Estimates, from a fitted model

At ambient conditions the ML-estimated thermal conductivity of Zr0.06Ti0.94CoSb is 15.7 W/(m K).
One useful number: Co0.99Tm0.01Bi3 has an ML-estimated thermal conductivity of 0.0280 W/(cm K).
The tabulated ML-estimated total thermal conductivity of Br13C3Rb is 0.044 W/(cm K).
Moreover, KSbRh has an ML-estimated total thermal conductivity of 0.153 W/(cm K).